crystal, space group, system, functional, result
Sn8CuRh2, C2/m, (001) surface, ML-RPBE, adsorption energy of H by RPBE 0.31 eV
orthorhombic Zn4Cd3GeP8(110) surface, "Pbcm, No. 57", -, ML-RPBE, adsorption energy of H by RPBE -0.10 eV
Ca3Rh3Zn8, Immm, (130) surface, ML-r²SCAN, adsorption energy of H2O by r2SCAN -0.74 eV
La2RhAgSb2, I-42d, (110) surface, ML-r²SCAN, adsorption energy of S by r2SCAN -2.29 eV
tetragonal Si2Pt(001) surface, "I4/mmm, No. 139", -, ML-RPBE, adsorption energy of O by RPBE -0.43 eV
Y2NbRh3, R-3m, (11-20) surface, ML-RPBE, adsorption energy of O by RPBE -2.29 eV
tetragonal ThZr5C3N3(001) surface, "P42/mmc, No. 131", -, an ML model of the study of adsorption in HSE06+D4 (starting from r²SCAN's structures), adsorption energy of OH by HSE06+D4 -1.31 eV
monoclinic RbGdP4O12(100) surface, "P21/c, No. 14", -, an ML model of the study of adsorption in HSE06 (starting from r²SCAN's structures), adsorption energy of H2O by HSE06 -0.88 eV
rhombohedral KZr2O2N(10-14) surface, "R3m, No. 160", -, ML-RPBE, adsorption energy of H by RPBE -0.44 eV
tetragonal Au2ZnNi(111) surface, "P4/mmm, No. 123", -, ML-RPBE, adsorption energy of O by RPBE 1.20 eV
tetragonal BaCuSb2(102) surface, "P4/nmm, No. 129", -, an ML model of the study of adsorption in HSE06+D4 (starting from r²SCAN's structures), adsorption energy of CO by HSE06+D4 -0.66 eV
monoclinic Hf2Ni2Zn3(100) surface, "C2/m, No. 12", -, an ML model of the study of adsorption in HSE06+D4 (starting from r²SCAN+rVV10's structures), adsorption energy of S by HSE06+D4 -3.06 eV
monoclinic La2Re2Si2C(001) surface, "C2/m, No. 12", -, ML-RPBE, adsorption energy of H by RPBE -0.29 eV
hexagonal Ta7MoN8(0001) surface, "P-6, No. 174", -, ML-r²SCAN, adsorption energy of NH3 by r2SCAN -1.65 eV
cubic ZnRu3(111) surface, "Pm-3m, No. 221", -, ML-r²SCAN, adsorption energy of H2O by r2SCAN -0.48 eV
Ta3FeB2C, P4/mmm, (112) surface, ML-RPBE, adsorption energy of C by RPBE 1.03 eV
triclinic Pd2Au3(100) surface, "P-1, No. 2", -, an ML model of the study of adsorption in HSE06+D4 (starting from r²SCAN's structures), adsorption energy of F by HSE06+D4 0.86 eV
orthorhombic Mn2CrSi6(001) surface, "Fddd, No. 70", -, ML-r²SCAN, adsorption energy of OH by r2SCAN -0.93 eV
monoclinic TiTa5C4(110) surface, "C2/m, No. 12", -, ML-RPBE, adsorption energy of N by RPBE -2.71 eV
Ti2Al4V6Pt4Rh5, P3m1, (01-11) surface, ML-r²SCAN, adsorption energy of F by r2SCAN -2.15 eV
Cr3B2, P4/mbm, (201) surface, ML-RPBE, adsorption energy of H by RPBE -0.66 eV
trigonal Li2Y2FeS5(0001) surface, "P3m1, No. 156", -, an ML model of the study of adsorption in HSE06 (starting from r²SCAN's structures), adsorption energy of CO by HSE06 -0.39 eV
orthorhombic Mn2SbTe(111) surface, "Pnma, No. 62", -, an ML model of the study of adsorption in HSE06+D4 (starting from r²SCAN's structures), adsorption energy of CO by HSE06+D4 -1.03 eV
monoclinic Pd4ZnSc(001) surface, "Cm, No. 8", -, ML-r²SCAN, adsorption energy of H by r2SCAN -0.49 eV
TlReO4, I41/amd, (110) surface, an ML model of the study of adsorption in HSE06+D4 (starting from r²SCAN's structures), adsorption energy of CO by HSE06+D4 -0.16 eV
tetragonal TaAl3AgPd24Au3(001) surface, "P4/mmm, No. 123", -, ML-r²SCAN, adsorption energy of H by r2SCAN -0.50 eV
Sc3Pd2Ga3, P-62m, (20-21) surface, an ML model of the study of adsorption in HSE06 (starting from r²SCAN's structures), adsorption energy of CO by HSE06 -1.52 eV
orthorhombic NiPt2Al6(101) surface, "Immm, No. 71", -, ML-r²SCAN, adsorption energy of F by r2SCAN -1.98 eV
orthorhombic ZrPt2Cu(001) surface, "Pmmn, No. 59", -, ML-r²SCAN, adsorption energy of H by r2SCAN -0.49 eV
Ba4Nb9O16, I4/mmm, (101) surface, ML-r²SCAN, adsorption energy of Cl by r2SCAN -3.01 eV
monoclinic TaCrC(010) surface, "Cm, No. 8", -, ML-RPBE, adsorption energy of C by RPBE 0.76 eV
tetragonal Ag3SiSe4(110) surface, "I-42m, No. 121", -, ML-RPBE, adsorption energy of NH by RPBE 0.94 eV